All results below come from a machine-learned surrogate that estimates what the named method would give; none is a calculation or measurement. Some random noise has been added.

For C at an interstitial site placed at the YSb-on-Ge(001) interface (remark: an idealized interface), ML-estimated r²SCAN gives the best-site segregation energy as -2.09 eV.
Question: For the Nb interstitial at the Si(111) face beneath a layer of NiGe (remark: an idealized interface), what is the best-site segregation energy (interface minus semiconductor interior) in ML-estimated r²SCAN? Answer: -1.6 eV.
For the dopant segregation energy for a single Co interstitial where NiGe meets Ge(111) (remark: an idealized interface), the ML-estimated r²SCAN value is -2.22 eV.
The energy of segregation (dopant at the optimal interface site minus dopant in the semiconductor) that ML-estimated r²SCAN assigns to the a-Al$_{0.6}$Si$_{0.4}$O$_{1.7}$/Si(001) heterointerface hosting substitutional S (remark: an idealized interface; a learned potential made the glass) is about -1.5 eV.
Here the dopant segregation energy for Hf at an interstitial site at the junction of ZrGe$_{2}$ and SiGe(001) (remark: an idealized interface) is given by ML-estimated r²SCAN as -2.7 eV.
The predicted interfacial segregation energy (energy at the preferred interface site, taking the semiconductor interior as zero) for an interface between PtGe$_{2}$ and Ge(001) containing substitutional In (remark: an idealized interface), using ML-estimated r²SCAN, is -1.4 eV.
What does ML-estimated r²SCAN give for the interfacial segregation energy (energy at the preferred interface site, taking the semiconductor interior as zero) of Ru on SiGe(001) with an extra Mn atom between lattice sites at the interface (remark: an idealized interface)? -2.75 eV.
ML-estimated r²SCAN bulk-to-interface segregation energy for the Ti$_{2}$Cu$_{3}$ (relaxed from COD 1525232)/Si(110) interface with Cu at an interstitial site (remark: an idealized interface): about -1.5 eV.
The value we adopt for the ML-estimated r²SCAN interface segregation energy (referenced to the dopant inside the semiconductor, negative if the best interface site attracts it) of the Ni_i defect located at the SiGe(001)/Au boundary (remark: an idealized interface) is -0.6 eV.
For the segregation energy (best interface site versus semiconductor bulk, negative values favour pile-up) of one N atom in place of a host Si atom at the interface of Si$_{3}$Ge(001) with an overlayer of a-Al$_{2}$O$_{3}$ (remark: an idealized interface; a learned potential made the glass), ML-estimated r²SCAN yields -2.21 eV.
This section concerns the Be_Si substitutional defect where ScPd$_{2}$Ga (relaxed from COD 1523491) meets Si(001) (remark: an idealized interface), whose segregation energy (energy change on moving the dopant from inside the semiconductor to its most stable interface site) in ML-estimated r²SCAN is -1.2 eV.
Q: What is the ML-estimated r²SCAN segregation energy (final minus initial energy as the dopant leaves the semiconductor interior for the best interface site) for Te on a host lattice site placed at the Y$_{3}$Si$_{5}$-on-Ge(001) interface (remark: an idealized interface)? A: -4.10 eV.
The ML-estimated r²SCAN data give the minimum segregation energy (interface minus semiconductor interior, at the most favourable site) for interstitial Cl at the interface of SiGe(001) with an overlayer of a-Ti$_{0.6}$Zn$_{0.4}$O$_{1.6}$ (remark: an idealized interface; a learned potential made the glass) as about -3.8 eV.
For an interstitial Cu atom at the interface of Si(111) with an overlayer of Ta$_{3}$Sn (remark: an idealized interface), we find the ML-estimated r²SCAN interfacial dopant segregation energy to be -2.0 eV.
The ML-estimated r²SCAN segregation energy per dopant atom for In on the Si sublattice at the ReSi/SiGe(001) interface (remark: an idealized interface) is about -0.3 eV.
Q: What is the ML-estimated r²SCAN bulk-to-interface transfer energy (dopant energy at the best interface site minus that in the semiconductor) for Zn at a site normally held by Si at the boundary between Si(111) and a film of Mo$_{3}$Ge (remark: an idealized interface)? A: -1.7 eV.
What does ML-estimated r²SCAN give for the segregation energy of a single B interstitial at the plane of contact between Nb$_{3}$Ge and Ge(110) (remark: an idealized interface)? -3.6 eV.
